Surrogate-model predictions for real and hypothetical materials

amorphous Co79Si21 oxide by ML-r2SCAN+rVV10 (remark: a learned potential made the glass) -> tensile modulus 90 GPa
KLi2LaSb2 (#164) by ML-r2SCAN+rVV10 -> formation enthalpy -1.0 eV/atom
Sr3In2P4 (#15), P vacancy defect by ML-r2SCAN with HSE06 band edges (remark: further charges may be stable) -> (0/-) charge transition level above the VBM 1.0 eV
V2Co2GaSb (#122) by ML-r2SCANh (remark: without LO-TO splitting) -> top zone-centre optical mode 321 cm-1
Y24Fe7CrO48 (#2) by ML-r2SCANh -> estimated VBM–CBM gap 2.8 eV
La4AuGe3 (#25) by ML-r2SCAN -> formation enthalpy -0.9 eV/atom
amorphous Nb57W26Ga9Sn8 oxide by ML-r2SCAN (remark: a learned potential made the glass) -> low-frequency dielectric constant 15
La3Pd4Al2 (C2/m) by ML-r2SCAN -> estimated VBM–CBM gap 0.0 eV
silver containing dissolved lithium at 400 kelvin by ML-r2SCAN -> grain-boundary segregation free energy ΔG_seg -0.1 eV
Rh2Sn on top of 6H-SiC(000-1) by ML-r2SCAN with HSE06 band edges (remark: this method failed a lab check) -> Schottky barrier Φn 1.0 eV
Mg6BeZnO8 (#146) by ML-r2SCAN -> high-frequency relative permittivity 3.0
CrPt6Cu (#26) by ML-r2SCAN -> intraband plasma frequency 3.5 eV